Machine-learning estimates, not calculations

ferroelectric orthorhombic HfO₂, Mo–La defect pair (Mo_Hf–La_Hf) | ML-DFT-HSE06 (remark: shallow levels aren't counted) | transition level above valence band (-5/-7): 6.05 eV